Neural-network predictions for known or invented materials (not simulated directly).

When BaZn<sub>2</sub>AlGe (Imm2) is calculated with ML-r²SCAN, the Fermi velocity v<sub>F</sub> (rms) is 6.99 ×10⁵ m/s.
When La<sub>3</sub>NiAgTe<sub>6</sub> (Cmmm) is calculated with ML-r²SCAN+rVV10, the R<sub>min</sub> at the reflectivity dip is 31.7 %.
When Sr2NiAu4Al3 (P4/nmm) is calculated with ML-r²SCAN, the reflectance (λ = 650 nm) is 69.0 %.
We ran ML-r²SCAN on Hf<sub>3</sub>PtN (Cmcm) and found that its ε<sub>2</sub>^inter(5 eV) is 9.2.
When Rb3HBrF (P2_1/m, No. 11) is calculated with ML-r²SCAN+rVV10, the atomization energy per atom is 2.87 eV per atom.
When LaY2Ti4GaN2 (R-3) is calculated with ML-r²SCAN, the α<sub>s</sub> (opaque sample) is 46.6 %.
When P<sub>2</sub>MoO<sub>8</sub> (C2/m) is calculated with ML-r²SCAN, the hole DOS mass m<sub>dh</sub> is 8.1 m_0.
When Mg<sub>2</sub>GeIr (P4/mmm) is calculated with ML-r²SCAN, the magnetization M is 0.000 μB per atom.
When AsPO3F4 (Pcca) is calculated with ML-r²SCAN+rVV10 shifted to the HSE06 gap, the optical birefringence (λ → ∞) is 0.043.
When a Fd-3m Bi<sub>2</sub>Ru<sub>2</sub>O<sub>7</sub>(100)/P-31m SrSb<sub>2</sub>O<sub>6</sub>(11-20) stack, lattice match 2 is calculated with ML-r²SCAN+rVV10, the shortest interatomic distance across the interface is 1.96 Å.
We ran ML-r²SCAN+rVV10 on CaLa3Bi4 (Pm-3m) and found that its C12 is 25 GPa.
When La<sub>5</sub>V<sub>2</sub>C<sub>7</sub> (Cmmm) is calculated with ML-r²SCAN, the ε<sub>2</sub>^inter(1.5 eV) is 16.9.